Surrogate-model predictions

I4/mmm Sr4P2O(101)/P-421m BaS3(100) interface; ML-estimated r²SCAN+rVV10; ideal work of separation (W_sep): 0.92 J m-2
Au(001) on TiSi(210); ML-estimated r²SCAN+rVV10 (remark: this method has passed no lab check, and failed one on pairs that react); separation work: 2.48 J m-2
Pm-3n Mo3Si(111)/P63/mmc Re(0001) interface; ML-estimated r²SCAN+rVV10; ideal work of separation (W_sep): 4.74 J m-2
P212121 Ag2SiO3(001) on R-3c ZnCO3(10-14); ML-estimated r²SCAN+rVV10; ideal work of separation (W_sep): 0.76 J m-2
Fm-3m Ag(100)/Fm-3m ThGe(100) interface; ML-estimated r²SCAN+rVV10; ideal work of separation (W_sep): 1.83 J m-2
Fm-3m AcH2(110) on F-43m GaSb(100); ML-estimated r²SCAN+rVV10 (remark: this method failed a lab check: work of separation); ideal work of separation (W_sep): 1.48 J m-2
Pm-3n Nb3Au(111) on P63/mmc Sm(0001); ML-estimated r²SCAN+rVV10; ideal work of separation (W_sep): 3.12 J m-2
P63/mmc Ho(0001)/Fddd TiSi2(111) interface; ML-estimated r²SCAN+rVV10; ideal work of separation (W_sep): 3.07 J m-2
I4/mmm Ca2ZnN2(001)/P4/nmm AgLaOS(001) interface; ML-estimated r²SCAN+rVV10; ideal work of separation (W_sep): 1.36 J m-2
P63/mmc ZrNi3(10-10)/Fm-3m VN(100) interface; ML-estimated r²SCAN+rVV10; ideal work of separation (W_sep): 2.82 J m-2
Cmc21 Ag2GeS3(010)/Pmc21 InGaN2(010) [wurtzite (10-10)] interface; ML-estimated r²SCAN+rVV10; ideal work of separation (W_sep): 1.37 J m-2
Fm-3m Ir2P(110) on P-3m1 La2O2Se(0001); ML-estimated r²SCAN+rVV10 (remark: this method failed a lab check: work of separation); ideal work of separation (W_sep): 1.12 J m-2
P63/mmc Mo2GaC(10-10)/Pm-3m TiTc(110) interface; ML-estimated r²SCAN+rVV10; ideal work of separation (W_sep): 3.9 J m-2
Fm-3m La(111)/P4/nmm BiOF(001) interface; ML-estimated r²SCAN+rVV10 (remark: this method failed a lab check: work of separation); ideal work of separation (W_sep): 2.25 J m-2
P63/mmc Ti3Al(0001)/P63/mmc Nb2GaC(0001) interface; ML-estimated r²SCAN+rVV10; ideal work of separation (W_sep): 4.75 J m-2
R-3m Sr2NI(11-20)/Immm Rb2PtS2(011) interface; ML-estimated r²SCAN+rVV10; ideal work of separation (W_sep): 0.32 J m-2